crystal	space group	theory	result
TlAcS₂	R3̄m	ML-r²SCAN and r²SCAN+rVV10	ε_ion 14.6
ZrCu₁₁Si	C2/m	ML-r2SCAN meta-GGA	width of the hyperbolic frequency range 0.000 eV